Surrogate-model predictions

Pnma Nb2C(100) on top of Fm-3m Ir(100)
functional: surrogate r2SCAN+rVV10
W_sep: 4.83 J m-2

Os(0001)–Li2O(111) (antifluorite type) interface
functional: surrogate r2SCAN+rVV10
remark: this method failed a lab check: a work of adhesion's change between two substrates
W_sep: 0.84 J m-2